Estimated by a model fitted to DFT

In2O3, interstitially diffusing C, q = -2, bixbyite / surrogate r2SCAN / kinetic barrier to long-range diffusion: 1.83 eV
Si3N4 in P63/m, +2 state of Zn in interstitial configuration, β-phase / estimated r2SCAN / migration enthalpy: 0.03 eV